trigonal Bi2YNa2K in P-3m1, no. 164; ML-r²SCAN+rVV10; hole effective mass along the c axis 0.160 m0
tetragonal SnZn4Ag3Ba2 in P-4m2, no. 115; ML-r2SCAN; Pugh's ductility index (B/G) 3.85
monoclinic C2H10Br2Cl4OS2 in P2/c, no. 13; ML-r²SCAN+rVV10; Poisson's ratio 0.298
CaPO3 in Cmcm; ML-r²SCAN+U; net magnetization 0.000 μB/atom